Surrogate-model predictions

{"formula": "4H-silicon carbide", "sg": "P6_3mc, hexagonal", "case": "F in an interstitial position next to Na in an interstitial position", "xc": "ML-predicted HSE06 hybrid DFT", "association energy for neutral defects (positive if bound) [eV]": 4}
{"formula": "monoclinic zirconia", "sg": "P2_1/c, monoclinic", "case": "La substitutional on Zr next to Co in an interstitial position", "xc": "surrogate HSE06 hybrid DFT", "remark": "shallow levels aren't counted", "charge-state transition level (0/-) referenced to the VBM [eV]": 4.13}
{"formula": "corundum (alumina)", "case": "Ge substitutional on Al next to a Sn substitutional on Al", "xc": "surrogate HSE06 hybrid DFT", "remark": "shallow levels aren't counted", "charge-state transition level (2-/4-) referenced to the VBM [eV]": 7.93}
{"formula": "baddeleyite-type hafnium oxide", "case": "Cu substitutional on Hf next to a vacancy on the Hf sublattice", "xc": "surrogate HSE06 hybrid DFT", "association energy for Cu(Hf)× + V(Hf)× → (Cu(Hf)-V(Hf))× (positive if bound) [eV]": 1.24}
{"formula": "wurtzite gallium nitride", "case": "P substitutional on N next to O in an interstitial position", "xc": "surrogate HSE06 hybrid DFT", "association energy for P(N)× + O(i)′′ → (P(N)-O(i))′′ (positive if bound) [eV]": 0.18}
{"formula": "β-silicon nitride", "case": "vacancy on the Si sublattice next to Li in an interstitial position", "xc": "ML-predicted HSE06 hybrid DFT", "remark": "shallow levels aren't counted", "charge-state transition level (2-/3-) referenced to the VBM [eV]": 2.39}
{"formula": "diamond-cubic silicon", "sg": "Fd-3m, cubic", "case": "interstitial W (W(i)) diffusion, q=0", "xc": "ML-predicted r2SCAN meta-GGA", "migration barrier [eV]": 1.97}